A fitted model's guesses:

When amorphous (Sc2O3)0.389(SiO2)0.611 is calculated with ML-r²SCAN+rVV10 (remark: a learned potential made the glass), the average cation coordination number is 5.00.

When amorphous Al68Si17Ta15 oxynitride with 50% N is calculated with ML-r²SCAN+rVV10 (remark: a learned potential made the glass), the average cation coordination number is 4.41.